Rough figures, taken from calculations and perturbed at random

GaP (gallium phosphide), diffusion of Ga-site Mg via Ga vacancies, 4- charge state by approximate DFT (r2SCAN) (remark: The guest and the vacancy have formal charges of one sign, so they may repel, and be kept together only by the definition; In r2SCAN a form with the empty site further from the guest, or the host further rearranged, lies up to 0.3 eV below the lowest compact form; The r2SCAN search in 216 sites also met a path whose top is at only about 1.8 eV) -> migration barrier (in all three dimensions) 2.17 eV
BN (P63/mmc), H migration by the interstitial mechanism, hexagonal, charge +1 by approximate hybrid DFT (HSE06) -> migration barrier (within the (0 0 1) plane) 0.5 eV
zircon-type hafnium silicate, Zn hopping between interstitial positions, neutral charge state by approximate DFT (r2SCAN) -> migration barrier (along [0 0 1]) 0.3 eV
Si (Fd-3m), Cr migration by the interstitial mechanism, diamond-cubic, charge +1, unpaired electrons: 5 by approximate hybrid DFT (HSE06) -> migration barrier (in all three dimensions) 0.81 eV
zircon-type ZrSiO4, diffusion of O-site C via O vacancies, 2- charge state by approximate DFT (r2SCAN) -> migration barrier (in all three dimensions) 3.8 eV
rutile germanium dioxide, diffusion of O-site S via O vacancies, neutral charge state by approximate DFT (r2SCAN) -> migration barrier (in all three dimensions) 3.17 eV
tetragonal strontium titanate, Mn hopping between interstitial positions, 2+ charge state, unpaired electrons: 3 by approximate DFT (r2SCAN) (remark: If the spin changes on the way, to 5 unpaired electrons, the barrier in r2SCAN in the smaller cell could be as low as 1.53 eV) -> migration barrier (in all three dimensions) 2 eV
ZnTe (zinc telluride), La hopping between interstitial positions, 3+ charge state by approximate DFT (r2SCAN) (remark: The r2SCAN search in the smaller supercell gave a path whose top lies 0.3 eV above this path's highest saddle in that same cell) -> migration barrier (in all three dimensions) 0.27 eV
β-silicon nitride, Ca hopping between interstitial positions, 2+ charge state by approximate DFT (r2SCAN) -> migration barrier (along [0 0 1]) 0.26 eV
tetragonal zirconia, Cl hopping between interstitial positions, 1+ charge state by approximate DFT (r2SCAN) (remark: r2SCAN's barrier changed by -1.27 eV from the smaller supercell to the larger, so it may not be converged in the cell's size; With this defect the whole of the smaller supercell can distort from the tetragonal structure, and fall in r2SCAN by 1.2 eV) -> migration barrier (within the (0 0 1) plane) 0.66 eV
α-quartz silica, Sn hopping between interstitial positions, neutral charge state by approximate DFT (r2SCAN) (remark: r2SCAN's barrier changed by +0.57 eV from the smaller supercell to the larger, so it may not be converged in the cell's size; The lowest form's or the saddle's largest moves, in the smaller cell and then in HSE06, add up to over 0.8 Å, so HSE06's value is less sure) -> migration barrier (along [0 0 1]) 0.63 eV
Cu2O (Pn-3m), H migration by the interstitial mechanism, cuprite, charge -1 by approximate DFT (r2SCAN) (remark: The lowest form's or the saddle's largest moves, in the smaller cell and then in HSE06, add up to over 0.8 Å, so HSE06's value is less sure) -> migration barrier (in all three dimensions) 0.03 eV
hexagonal lanthanum oxide, Sn hopping between interstitial positions, 4+ charge state by approximate hybrid DFT (HSE06) -> migration barrier (within the (0 0 1) plane) 1.55 eV
GaN (gallium nitride), Co hopping between interstitial positions, 2+ charge state, unpaired electrons: 3 by approximate DFT (r2SCAN) -> migration barrier (within the (0 0 1) plane) 0.94 eV
bixbyite scandium oxide, diffusion of O-site Cl via O vacancies, 1+ charge state by approximate hybrid DFT (HSE06) (remark: At the lowest form or the saddle a carrier is only weakly bound, and spreads over much of the supercell) -> migration barrier (in all three dimensions) 3.18 eV